{"formula": "In2V2Fe", "sg": "P4/mbm", "xc": "ML-r2SCAN", "R(550 nm) [%]": 53.4}
{"formula": "SrCu3Ag3Sn2", "sg": "P6/mmm", "xc": "ML-r2SCAN", "R(550 nm) [%]": 61.6}
{"formula": "La2AgSi6", "sg": "Fm-3m", "xc": "ML-r2SCAN", "R(550 nm) [%]": 55.3}
{"formula": "La3Cu11", "sg": "Immm", "xc": "ML-r2SCAN", "R(550 nm) [%]": 54.9}
{"formula": "Au3Ga2", "sg": "R-3m", "xc": "ML-r2SCAN", "R(550 nm) [%]": 74.6}
{"formula": "Co17Al15", "sg": "P4/mmm", "xc": "ML-r2SCAN", "R(550 nm) [%]": 48.4}
{"formula": "La5PdCu2", "sg": "I4/mcm", "xc": "ML-r2SCAN", "R(550 nm) [%]": 64.3}
{"formula": "U2TaTi3C5", "sg": "P31m", "xc": "ML-r2SCAN", "R(550 nm) [%]": 46.6}
{"formula": "La2GdYMg2Ag2", "sg": "Fm-3m", "xc": "ML-r2SCAN", "R(550 nm) [%]": 53.0}
{"formula": "Ba6NiIn2", "sg": "P21/c", "xc": "ML-r2SCAN", "R(550 nm) [%]": 49.0}
{"formula": "TiAl4CuSe3S2", "sg": "P3m1", "xc": "ML-r2SCAN", "R(550 nm) [%]": 24.2}
{"formula": "Pd3CuAl12", "sg": "P4/mmm", "xc": "ML-r2SCAN", "R(550 nm) [%]": 71.0}
{"formula": "La4In4Ga3Ir2", "sg": "Cmcm", "xc": "ML-r2SCAN", "R(550 nm) [%]": 54.6}
{"formula": "ZrV2Nb2", "sg": "I4/mmm", "xc": "ML-r2SCAN", "R(550 nm) [%]": 57.0}
{"formula": "NiGaAg3", "sg": "C2/m", "xc": "ML-r2SCAN", "R(550 nm) [%]": 62.1}
{"formula": "V3GaN2", "sg": "P63/mmc", "xc": "ML-r2SCAN", "R(550 nm) [%]": 54.2}